- MgZnBeO$_{3}$ (magnesium zinc beryllium oxide) (No. 40), Zn$_{Be}$ defect: ML-DD-RSH-CAM (remark: further charges may be stable) acceptor ionization energy (0/−1) 6.4 eV
- intermetallic Mg$_{2}$Co$_{2}$In (No. 127), V$_{Co}$ defect: ML-HSE06 (remark: further charges may be stable) acceptor ionization energy (0/−1) 0.7 eV
- InAl$_{2}$P$_{3}$ (indium aluminum phosphide) (No. 9), N$_{P}$ defect: ML-r²SCAN with HSE06 band edges (remark: further charges may be stable) acceptor ionization energy (0/−1) 2.4 eV
- AgSr$_{2}$AlSe$_{4}$ (silver strontium aluminum selenide) (No. 121), V$_{Se}$ defect: ML-HSE06 (remark: further charges may be stable) acceptor ionization energy (0/−1) 2.5 eV